Estimated by a model fitted to DFT

zinc-blende ZnS [F-43m], interstitial Co next to interstitial H by ML-estimated HSE (remark: shallow levels aren't counted) → transition level above valence band (+2/0) 1.57 eV
ZnTe [F-43m], Ti on Zn's site next to a vacancy of Te by estimated HSE (remark: shallow levels aren't counted) → transition level above valence band (+3/+2) 0.05 eV
baddeleyite (ZrO2), Cu–Mg complex (Cu_i–Mg_Zr) by estimated HSE (remark: shallow levels aren't counted) → transition level above valence band (+1/0) 0.99 eV
tetragonal SnO, vacancy–S complex (v_Sn–S_O) by surrogate HSE (remark: shallow levels aren't counted) → transition level above valence band (-1/-2) 0.5 eV
tetragonal ZrSiO4 [I4_1/amd, No. 141], P–Na complex (P_Zr–Na_Zr) by ML-HSE (remark: shallow levels aren't counted) → transition level above valence band (+2/+1) 0.14 eV
4H-SiC [P6_3mc, No. 186], F–B complex (F_C–B_Si) by ML-HSE (remark: shallow levels aren't counted) → transition level above valence band (+2/+1) 1.81 eV
tetragonal SrTiO3, Cu–La complex (Cu_i–La_Sr) by ML-HSE (remark: shallow levels aren't counted) → transition level above valence band (+3/+2) 1.55 eV
hexagonal GaN, N–Li complex (N_i–Li_Ga) by ML-HSE (remark: shallow levels aren't counted) → transition level above valence band (+2/+1) 0.57 eV
bixbyite In2O3, Ni–Re complex (Ni_i–Re_In) by estimated HSE (remark: shallow levels aren't counted) → transition level above valence band (+2/+1) 2.26 eV
monoclinic HfO2, Mn–Cd complex (Mn_Hf–Cd_Hf) by ML-HSE (remark: shallow levels aren't counted) → transition level above valence band (-4/-5) 5.55 eV
2H-WSe2 [P63/mmc], Br on Se's site next to Zr on W's site by surrogate HSE (remark: shallow levels aren't counted) → transition level above valence band (0/-1) 0.16 eV
2H-MoS2, Te–C complex (Te_S–C_S) by ML-predicted HSE (remark: shallow levels aren't counted) → transition level above valence band (-1/-2) 1.36 eV